Machine-learning estimates for possibly hypothetical materials (not simulated directly)

| compound | space group | case | functional | formation energy [eV] |
|---|---|---|---|---|
| Rb2TeSe3 | P213 | neutral Se vacancy, Se-rich | ML-r2SCAN+rVV10 | 1.06 |
| cubic rhodium silicide | F-43m | neutral V$_\text{Si}$, Si-rich | ML-DFT (r2SCAN) | 1.04 |
| tetragonal La$_{5}$Ru$_{3}$ | P4/ncc | neutral V$_\text{Ru}$, Ru-rich | ML-DFT (r2SCAN) | 0.56 |
| monoclinic SrHf(PO$_{4}$)$_{2}$ | C2/c | neutral V$_\text{P}$, P-rich | ML-DFT (r2SCAN) | 12.45 |